Machine-learning estimates, not calculations

crystal & method & work of separation [J/m²] \\
\hline
Y₂BiO₂ (101) grown on aluminum (110) & ML-predicted r2SCAN+rVV10 & 1.26 \\